Machine-learning estimates, not calculations

| compound | case | functional | remark | thermodynamic charge transition level (+2/+1) from the valence band [eV] |
|---|---|---|---|---|
| baddeleyite-type HfO2 | Ta on Hf's site next to interstitial Fe | ML-predicted HSE06 | shallow levels aren't counted | 3.26 |